{"formula": "Al5 Ir6 Zn1(331) slab", "sg": "Cmmm, orthorhombic", "xc": "ML-r²SCAN", "work function [eV]": 4.9}
{"formula": "Cu1 Pd1 Sb2 Sr1(100) slab", "sg": "I-4m2, tetragonal", "xc": "ML-r²SCAN", "work function [eV]": 4.0}
{"formula": "Br4 Na1 Nd1(111) slab", "sg": "P2/c, monoclinic", "xc": "ML-r²SCAN+rVV10", "surface energy [J/m2]": 0.3}
{"formula": "InAlP2(001)/Sc3CoC4 interface", "xc": "ML-r²SCAN with HSE06 band edges", "remark": "this method failed a lab check", "electron barrier [eV]": 0.8}